ML-r²SCAN gives a TaRu contact on GaAs(110) a γ_int of 0.62 J/m2. ML-r2SCAN+rVV10 predicts that monolayer InSe supported on 1T-TaSe₂ has an unrelaxed W_sep of 0.24 J/m2. ML-r2SCAN+rVV10 predicts that the (001) surface of La5AuSe4 (space group Immm) has a work function Φ of 2.51 eV. ML-r²SCAN gives CaO₂ (space group P1) a bulk modulus K of 94 GPa. ML-r²SCAN gives TiFe on an amorphous ZrO₂ substrate (remark: a learned potential made the glass) a rigid work of separation of 3.85 J/m2. ML-r2SCAN+rVV10 with HSE06 band edges gives F-43m AlSb(110) on P4/nmm WO3(001) a valence-band edge of AlSb above that of WO₃ of 2.15 eV. an ML model of a learned potential predicts that amorphous Ga–Si–Te–Se (34 at.% Ga, 23 at.% Si, 13 at.% Te and 30 at.% Se) has a mass per unit volume of 4.39 g/cm^3. ML-r²SCAN gives a CrSi contact on ZnO(0001̄) a γ_int of -0.16 J/m2. ML-r2SCAN, quasi-harmonic to first order gives Y₄Hf₅N₁₀ (space group P2/m) a mean linear thermal expansion coefficient at 300 K from r2SCAN of 7.2 10⁻⁶/K. ML-r2SCAN+rVV10 gives Im-3m Nb(110) on I4/mcm Mo5Ge3(110) (remark: this method failed a lab check) a separation work of 4.44 J/m2. ML-DD-RSH-CAM gives a K-on-Ba substitution in Ba₂GaNbO₆ (space group Fm3̄m) (remark: further charges may be stable) a (+1/0) charge transition level above the VBM of 0.96 eV. ML-r²SCAN predicts that Au and Sr on each other's sites in Sr8CaCu2Au7 (space group P4/nmm) (charge: 0) has a total energy change on exchanging the positions of two nearby atoms of 1.97 eV.